Provenance: each value below was estimated by a machine-learned model emulating the named method, and none was calculated or measured. Some random noise has been added.

Using surrogate r2SCAN, we find that the best-site segregation energy (interface minus semiconductor interior) for the P-on-Ge substitution at the interface that Ge(100) forms with a-Lu$_{0.8}$Nb$_{0.2}$O$_{1.7}$ (remark: an idealized interface; a learned potential made the glass) is -1.7 eV.
The surrogate HSE06 data give the binding energy for neutral defects (energy released on pairing) for Nb on Ge's site next to interstitial O in diamond-cubic Ge (Fd-3m) as 1.9 eV.
Entry for the Ta(110)-on-rock salt-structured NaCl(001) interface carrying 5.8e14 N atoms per square centimetre (remark: this method failed a lab check: a work of adhesion's change between two substrates): surrogate r²SCAN+rVV10 interfacial work of separation = about 0.4 J m-2.
Surrogate HSE06 | a dopant-vacancy complex of composition P2Ga2V in Ge (germanium) (remark: all defects neutral) | total cluster binding energy | about 3.6 eV
System: the Ag(001)/delafossite-structured PtCoO$_{2}$(01$\bar{1}$2) boundary decorated with B at 1.00 monolayer coverage (remark: this method has passed no lab check, and failed one on pairs that react); functional: surrogate r²SCAN+rVV10; work of adhesion (energy per area to part the interface into relaxed surfaces, leaving the impurity where the energy is lower): about 1.29 J m-2.
With surrogate HSE06, the binding energy (positive if they attract) (between neutral defects) for a pair made of a Cr substitutional on In and a Bi substitutional on As in CuAu-type InGaAs2 (an ordered alloy) is 0.1 eV.
The surrogate r²SCAN+rVV10 result for the relaxed film-substrate work of separation of a layer of Al(111) on a substrate of B-terminated aluminium diboride-structured HfB$_{2}$(0001) with 6.7e14 atoms/cm² of F sandwiched between them (remark: this method has passed no lab check, and failed one on pairs that react) is 3.2 J m-2.
For a system consisting of the Ir(111)/spinel-structured ZnGa$_{2}$O$_{4}$(001) interface after the addition of O impurities at 4.3e14 cm⁻² (remark: this method failed a lab check: a work of adhesion's change between two substrates), the surrogate r²SCAN+rVV10 work of separation (relaxed separated slabs minus the joined interface, per unit area, with the impurity on its preferred side) is 0.8 J m-2.
In the surrogate HSE06 description of an extra H atom between lattice sites bound to a vacancy with three Ge on neighbouring lattice sites in elemental silicon-I (remark: all defects neutral), the stepwise interstitial binding energy is about 2.52 eV.
Checked the surrogate r2SCAN work of separation (relaxed separated slabs minus the joined interface, per unit area, with the impurity on its preferred side) for Ag(001) on rutile-structured SnO$_{2}$(101) with H at 1/2 monolayer coverage trapped beneath the film (remark: not checked against measurements) and got 0.4 J m-2.
The short answer is that the surrogate r2SCAN segregation energy per dopant atom for Ge occupying one Si site at the interface between a-ScTaO$_{4}$ and Si(100) (remark: an idealized interface; a learned potential made the glass) is 0.2 eV.
Here the vacancy-dopant cluster binding energy (amount by which the neutral cluster lies below all its isolated neutral parts) for a monovacancy with three As substituted in its first shell in Si is given by surrogate HSE06 as 5.10 eV.
Question: For Sn on a host lattice site at the buried interface of HfGe-covered Si(100) (remark: an idealized interface), what is the energy of segregation (dopant at the optimal interface site minus dopant in the semiconductor) in surrogate r2SCAN? Answer: about -0.75 eV.
